Surrogate-model predictions

According to surrogate r²SCAN+rVV10, CuPd(110) on Si2N2O(010) (sinoite structure) (remark: this method failed its lab check) has a work of separation of 2 J/m².
At the surrogate r²SCAN+rVV10 level, the Rh(111)–N-ended antiperovskite-structured Ti$_3$AlN(001) interface (remark: this method has passed no lab check, and failed one on pairs that react) shows a work of separation of 4.5 J/m².